Properties predicted by machine learning for possibly hypothetical materials (not simulated directly):

formula, symmetry, system, theory, remark, result
Sr₂Ca₂P₂O, I4/mmm, -, ML-HSE06, -, high-frequency dielectric constant 6.2
TiPtRu₂, Pmmn, (001) slab, ML-r2SCAN, -, vacuum work function 4.8 eV
NbS₂ contact to ML MoSi₂N₄, -, -, ML-r2SCAN+rVV10, -, energy per unit area to separate the interface into unrelaxed slabs 0.3 J/m^2
GeSbTeSe glass (atomic ratio Ge:Sb:Te:Se = 15:14:26:45), -, -, ML-HSE06, a learned potential made the glass, predicted band gap excluding tail states 1.8 eV
BaAu₂GeS₄, C222₁, "point defect Se_S, optimal growth conditions for forming the defect", ML-r2SCAN with HSE06 band edges, further charges may be stable, midgap formation energy 0.1 eV
amorphous Si₀.₈Ba₀.₂O₁.₈ on a GaN substrate, -, -, ML-r2SCAN with hybrid band edges, a learned potential made the glass; this method failed a lab check, conduction-band offset ΔEc (Si₀.₈Ba₀.₂O₁.₈ minus GaN) 3.2 eV
β-Ga₁.₅Al₀.₅O₃/β-Al₁.₂₅In₀.₂₅Ga₀.₅O₃ heterojunction grown on β-In₀.₂₅Ga₁.₇₅O₃(010), -, -, an ML model of a dielectric-dependent hybrid + SOC, this method failed a lab check, conduction band discontinuity ΔEc (positive if higher in β-Al₁.₂₅In₀.₂₅Ga₀.₅O₃) 0.3 eV
LiZr2(VO4)3, R-3c, -, ML-r2SCAN, -, static dielectric constant κ 17
Ca₃ZrNi₂Rh₂N₄, P4̄, -, ML-r2SCAN, -, predicted electronic band gap 0.0 eV
ordered Mg₀.₅Zn₀.₅Se, P4̄m2, -, ML-r2SCANh, -, static dielectric constant κ 8
VPd₆In, P4/mmm, (100) slab, ML-r2SCAN, -, specific surface energy 1.7 J/m^2
Na₂CaCdCl₆, R3, -, ML-r2SCAN+rVV10, -, predicted electronic band gap 4.8 eV
NiPd₂O₃ homobilayer, -, -, ML-r2SCAN+rVV10, this method failed a lab check, energy per unit area required to separate the layers 0.50 J/m^2
HfPt₃, Pmmn, (001) slab, ML-r2SCAN, -, adsorption energy of CO calculated with the r²SCAN functional -1.6 eV
β-Ga₂O₃(2̄01) covered by VAu₂, -, -, ML-r2SCAN with HSE06 band edges, this method failed a lab check, n-type SBH 0.2 eV
BaMn₃(CO₃)₄, R32, -, ML-r2SCAN+U, -, CBM effective mass 2.0 m_e